Task: estimate the ML-r2SCAN result for the (001) CoPdGaAs surface (#31).
Answer: surface energy 1.26 J/m²